tetragonal Cs2SrF4 (I4/mmm) by ML-r2SCAN+U → E_form -3.44 eV atom⁻¹
rhombohedral SnCuOI2 (R3m) by ML-HSE06+D3 → E_form -0.57 eV atom⁻¹
monoclinic Mg2Ag2Au (C2/m) by ML-DFT-r2SCAN → E_form -0.29 eV atom⁻¹
trigonal Nb2Ir2Ge (P3m1) by ML-DFT-PBEsol → E_form -0.46 eV atom⁻¹